At the ML-r2SCAN meta-GGA level, Ga24ReSn7Pb2O46 (Pnn2) shows an optical dielectric constant of 4.31. According to ML-r2SCAN meta-GGA, La2ScAlO6 (P21/c) has an optical dielectric constant of 4.55. According to ML-r2SCAN meta-GGA, ordered PbTe0.2S0.8 (I4/m) has an optical dielectric constant of 15.7. According to ML-r2SCAN and r2SCAN+rVV10, the barium magnesium cadmium telluride BaMg2CdTe4 (P2/m) has an optical dielectric constant of 8.1. At the ML-HSE06 hybrid DFT level, TiCsGe6Se3S6 (P-1) shows an optical dielectric constant of 6.83. According to ML-r2SCAN meta-GGA, Pr3BiB2O9 (P-62c) has a high-frequency dielectric constant ε_∞ (r2SCAN) of 4.21. At the ML-HSE06 hybrid DFT level, MgSrTeSe (R3m) shows an optical dielectric constant of 5.25. According to ML-HSE06 hybrid DFT, Li2MnCl4 (Imma) has an optical dielectric constant of 2.86.